Surrogate-model predictions

Q: What does ML-HSE06 give for the first-neighbour pair formed by one Li atom in an interstitial position and an interstitial Co atom in diamond cubic Si (Fd-3m)?
A: The charge-neutral pair binding energy is 0.27 eV.

Q: What does ML-predicted HSE06 give for the nearest-neighbour pair of a single Zr atom replacing Hf and the Be-on-Hf substitution in polar orthorhombic HfO2?
A: The binding energy (positive if they attract) (Be_Hf(+1) + Zr_Hf(0) → Be_Hf–Zr_Hf(+1)) is 0.18 eV.

Task: estimate the estimated HSE06 result for the S_C substitutional defect in the first coordination shell of Ba at a site normally held by C in 4H-SiC.
Answer: binding energy (positive if they attract) (Ba_C(-2) + S_C(+2) → Ba_C–S_C(0)) 1.68 eV